LaCoSn2 (space group P-1) / ML-r²SCAN / ν: 0.30
AsGeTl (space group P-3m1, #164) / ML-r²SCAN+rVV10 / ν: 0.29
AsNdOTe (space group P4/nmm, #129) / ML-r²SCAN / ν: 0.31
Ba2Sr (space group Immm, #71) / ML-r²SCAN / ν: 0.26